Every entry in this file is a machine-learned estimate of what the listed functional would return, not a calculated or measured result. Some random noise has been added.

At the ML-predicted HSE06 level, the defect-defect binding energy for Y on the Zr sublattice paired with an extra Fe atom between lattice sites at nearest-neighbour distance in monoclinic ZrO2 (remark: all defects neutral) is 5.19 eV.
Our ML-predicted r2SCAN estimate of the energy of segregation (dopant at the optimal interface site minus dopant in the semiconductor) for the S_Si substitutional defect at the plane of contact between La and Si(110) (remark: an idealized interface) is about -4.38 eV.
For SiGe (F-43m) with Au occupying one Ge site sitting right next to one In atom in place of a host Ge atom, we find the ML-predicted HSE06 pair dissociation energy (energy needed to split the neutral pair into isolated neutral defects) to be 0.26 eV.
ML-predicted r2SCAN film-substrate work of separation (including relaxation, with the impurity remaining on the surface where it is more stable) for VSi-ended V3Si(001) (A15 structure) coated with Cr(110), with 0.50 ML of C at the boundary (remark: not checked against measurements): 4.3 J/m².
Applied to the nearest-neighbour configuration of a single Cd atom replacing Ge and a single As atom replacing Ge in SiGe, ordered as zinc blende (the real alloy is random), ML-predicted HSE06 gives the complex binding energy (sum of the two neutral formation energies minus that of the neutral pair) as 1.6 eV.
Note on the vacancy-dopant cluster As4V in Ge with the Nb interstitial attached: interstitial trapping energy (energy before capture minus energy after, neutral charge states throughout) with ML-predicted HSE06 is 1.82 eV.
The ML-predicted HSE06 prediction for the interstitial-to-cluster binding energy of interstitial Fe trapped by the vacancy-centred BiV cluster in Ge (remark: all defects neutral) is 2.8 eV.
With exchange and correlation described by ML-predicted HSE06, the defect-defect binding energy for a complex of substitutional Te on the N site and a single Sb atom replacing Ga at nearest-neighbour separation in wurtzite GaN (remark: all defects neutral) is -0.4 eV.
In the case of an interface between MoN (rock salt) and Si(001) containing Te on the Si sublattice (remark: an idealized interface), the bulk-to-interface transfer energy (dopant energy at the best interface site minus that in the semiconductor) from ML-predicted r2SCAN is -1.7 eV.
The dopant segregation energy (best interface site relative to the semiconductor interior, negative if the interface is preferred) that ML-predicted r2SCAN assigns to one Mn atom in an interstitial position at the plane of contact between Pd (fcc) and Si(110) (remark: an idealized interface) is -2.11 eV.
For a monovacancy with one In and two Te substituted in its first shell in silicon, the ML-predicted HSE06 vacancy-dopant cluster binding energy (amount by which the neutral cluster lies below all its isolated neutral parts) is 7.1 eV.
The association energy (energy released on pairing, with all species neutral) for a complex of the Pd-on-Si substitution and Br on the Si sublattice at nearest-neighbour separation in silicon, according to ML-predicted HSE06, is 2.6 eV.
In the ML-predicted HSE06 description of the nearest-neighbour pair of S on the Ge sublattice and the Zr_Si substitutional defect in SiGe, ordered as zinc blende (the real alloy is random), the complex binding energy (sum of the two neutral formation energies minus that of the neutral pair) is about 2.0 eV.
